ML estimates for possibly hypothetical materials (not simulated directly):

[ML-r²SCAN] PbAl₂O₄ (space group Ama2, no. 40): r2SCAN-BTE orientationally averaged lattice thermal conductivity at 300 K in the isotopically pure limit = 2.36 W/(m·K)
[ML-r2SCAN+rVV10] ZrSnS₃ (space group P2₁/m, no. 11), evaluated at temperature T = 300 K: isotopically pure κph = 2.82 W/(m·K)
[ML-r²SCAN] VTcS₄ (space group Pbcm, no. 57), evaluated at temperature T = 300 K: isotopically pure κph = 37 W/(m·K)
[ML-r²SCAN] SrHgCl₄ (space group I4₁/a, no. 88): r2SCAN-BTE orientationally averaged lattice thermal conductivity at 300 K in the isotopically pure limit = 0.62 W/(m·K)
[ML-r²SCAN] SrCu2O3 (space group P-62m): r2SCAN-BTE orientationally averaged lattice thermal conductivity at 300 K in the isotopically pure limit = 6.2 W/(m·K)
[ML-r2SCAN+rVV10] Li₂SnSeTe₂ (space group Cmc2₁, no. 36): r2SCAN-BTE orientationally averaged lattice thermal conductivity at 300 K in the isotopically pure limit = 2.52 W/(m·K)
[ML-r²SCAN] Ca2MgSbN (space group P21/m), at 300 K: isotopically pure κph = 3.8 W/(m·K)
[ML-r2SCAN+U] BaTaCu2WO7 (space group P21/m), at 300 K: isotopically pure κph = 2.12 W/(m·K)
[ML-r2SCAN+rVV10] Be₂In₃MoSe₈ (space group P-3m1, no. 164), temperature: 300: r2SCAN-BTE orientationally averaged lattice thermal conductivity at 300 K in the isotopically pure limit = 5.8 W/(m·K)
[ML-r2SCAN+rVV10] VSiS₂ (space group P4₁, no. 76): r2SCAN-BTE orientationally averaged lattice thermal conductivity at 300 K in the isotopically pure limit = 9.9 W/(m·K)
[ML-r2SCAN+rVV10] Fr₂NiP₂ (space group Cmcm, no. 63), temperature: 300: r2SCAN-BTE orientationally averaged lattice thermal conductivity at 300 K in the isotopically pure limit = 0.97 W/(m·K)
[ML-r²SCAN] AgMnSb (space group I41md), at 300 K: isotopically pure κph = 1.09 W/(m·K)
[ML-r²SCAN] Ca₂La₂O₅ (space group Ima2, no. 46), evaluated at temperature T = 300 K: isotopically pure κph = 2.28 W/(m·K)
[ML-r²SCAN] Tm₂TiMnO₇ (space group I2₁2₁2₁, no. 24), evaluated at temperature T = 300 K: isotopically pure κph = 3.5 W/(m·K)
[ML-r2SCAN+rVV10] Cd4Sn2SbAs2P5 (space group C2), temperature: 300: r2SCAN-BTE orientationally averaged lattice thermal conductivity at 300 K in the isotopically pure limit = 8.3 W/(m·K)
[ML-r2SCAN+rVV10] La₂Se₂S (space group R-3m, no. 166), evaluated at temperature T = 300 K: isotopically pure κph = 2.99 W/(m·K)
[ML-r²SCAN] BaLaAuS₃ (space group Pnma, no. 62): r2SCAN-BTE orientationally averaged lattice thermal conductivity at 300 K in the isotopically pure limit = 1.06 W/(m·K)
[ML-r²SCAN] K₂LaAg(BO₃)₂ (space group P2₁/c, no. 14), evaluated at temperature T = 300 K: isotopically pure κph = 0.88 W/(m·K)
[ML-r2SCAN+rVV10] SiAs5 (space group Cm), at 300 K: isotopically pure κph = 10.1 W/(m·K)
[ML-r²SCAN] KTl₂ZnF₅ (space group Immm, no. 71), evaluated at temperature T = 300 K: isotopically pure κph = 0.76 W/(m·K)
[ML-r²SCAN] SrCuTiSe₃ (space group Cmcm, no. 63): r2SCAN-BTE orientationally averaged lattice thermal conductivity at 300 K in the isotopically pure limit = 1.97 W/(m·K)
[ML-r2SCAN+rVV10] Sr₃GaSb₃ (space group I-42d, no. 122), evaluated at temperature T = 300 K: isotopically pure κph = 1.42 W/(m·K)
[ML-r2SCAN+rVV10] CsInAs₄ (space group C2, no. 5), temperature: 300: r2SCAN-BTE orientationally averaged lattice thermal conductivity at 300 K in the isotopically pure limit = 1.35 W/(m·K)
[ML-r2SCAN+rVV10] Sn₂O₃ (space group R-3, no. 148), evaluated at temperature T = 300 K: isotopically pure κph = 18.7 W/(m·K)
[ML-r²SCAN] ScErO₃ (space group Ama2, no. 40), temperature: 300: r2SCAN-BTE orientationally averaged lattice thermal conductivity at 300 K in the isotopically pure limit = 5.5 W/(m·K)
[ML-r²SCAN] Hg₂AlCr₃S₈ (space group R-3m, no. 166), evaluated at temperature T = 300 K: isotopically pure κph = 4.7 W/(m·K)
[ML-r2SCAN+rVV10] HfZn2Bi24O41 (space group I4/mmm): r2SCAN-BTE orientationally averaged lattice thermal conductivity at 300 K in the isotopically pure limit = 1.40 W/(m·K)
[ML-r²SCAN] Sr2PtN2 (space group I4/mmm), at 300 K: isotopically pure κph = 7.5 W/(m·K)
[ML-r²SCAN] Cs₂HfO₃ (space group Cmcm, no. 63), evaluated at temperature T = 300 K: isotopically pure κph = 1.63 W/(m·K)
[ML-r²SCAN] CdAlPS (space group I4/mmm, no. 139), temperature: 300: r2SCAN-BTE orientationally averaged lattice thermal conductivity at 300 K in the isotopically pure limit = 10.7 W/(m·K)
[ML-r2SCAN+rVV10] MgGaAlO₃Se (space group P1, no. 1), evaluated at temperature T = 300 K: isotopically pure κph = 13.6 W/(m·K)
[ML-r2SCAN+U] Ca₃La₄Ni₆P₆O₂₉ (space group P-1, no. 2), evaluated at temperature T = 300 K: isotopically pure κph = 1.73 W/(m·K)